* amorphous Se-Ge-Si (34 at.% Ge and 20 at.% Si, balance Se): ML-r2SCAN with HSE06's shift (remark: a learned potential made the glass; this method failed a lab check) predicted Tauc gap 1.06 eV
* amorphous Hf₃₁.₆La₃.₄Al₂.₆O₄₂.₄N₁₉.₉: ML-r2SCAN with HSE06's shift (remark: a learned potential made the glass; this method failed a lab check) predicted Tauc gap 3.65 eV
* amorphous Ti₃₉Al₂.₅O₁₂.₃N₄₆.₂: ML-r2SCAN with HSE06's shift (remark: a learned potential made the glass; this method failed a lab check) predicted Tauc gap 2.80 eV
* amorphous Nb₁₇.₁Y₁₃.₈Al₆.₃O₄₂.₇N₂₀.₁: ML-r2SCAN with HSE06's shift (remark: a learned potential made the glass; this method failed a lab check) predicted Tauc gap 3.42 eV
* amorphous Ge26In24Se50: ML-r2SCAN with HSE06's shift (remark: a learned potential made the glass; this method failed a lab check) predicted Tauc gap 0.70 eV
* amorphous Si₃₁.₈Ba₈O₃₇.₃N₂₂.₉: ML-r2SCAN with HSE06's shift (remark: a learned potential made the glass; this method failed a lab check) predicted Tauc gap 5.01 eV
* amorphous Ti₃₅Zr₃.₅O₃₀.₈N₃₀.₈: ML-r2SCAN with HSE06's shift (remark: a learned potential made the glass; this method failed a lab check) predicted Tauc gap 2.88 eV
* amorphous Zr₁₈.₉Al₈.₉Si₈.₅Hf₂.₃O₃₉.₄N₂₂.₁: ML-r2SCAN with HSE06's shift (remark: a learned potential made the glass; this method failed a lab check) predicted Tauc gap 3.68 eV
* amorphous S-O-Ge-Si (30 at.% O, 27 at.% Ge and 11 at.% Si, balance S): ML-r2SCAN with HSE06's shift (remark: a learned potential made the glass; this method failed a lab check) predicted Tauc gap 2.84 eV
* amorphous S57Sr32Ca11 oxynitride with 48% N: ML-r2SCAN with HSE06's shift (remark: a learned potential made the glass; this method failed a lab check) predicted Tauc gap 4.50 eV
* amorphous Al₃₁.₂La₁₂.₇O₃₆.₄N₁₉.₆: ML-r2SCAN with HSE06's shift (remark: a learned potential made the glass; this method failed a lab check) predicted Tauc gap 4.16 eV
* amorphous Si-B-Zr-Ca-O (cation ratio Si:B:Zr:Ca = 86:7:4:3): ML-r2SCAN with HSE06's shift (remark: a learned potential made the glass; this method failed a lab check) predicted Tauc gap 6.41 eV
* amorphous silicon aluminum boron oxide (Si₀.₅Al₀.₄₇B₀.₀₃O₁.₇₅): ML-r2SCAN with HSE06's shift (remark: a learned potential made the glass; this method failed a lab check) predicted Tauc gap 6.35 eV
* amorphous Al78Si13Sr9 oxide: ML-r2SCAN with HSE06's shift (remark: a learned potential made the glass; this method failed a lab check) predicted Tauc gap 5.71 eV
* amorphous Si24In20Te56: ML-r2SCAN with HSE06's shift (remark: a learned potential made the glass; this method failed a lab check) predicted Tauc gap 0.98 eV
* amorphous Ge-Ga-Sb (32 at.% Ga and 25 at.% Sb, balance Ge): ML-r2SCAN with HSE06's shift (remark: a learned potential made the glass; this method failed a lab check) predicted Tauc gap 0.44 eV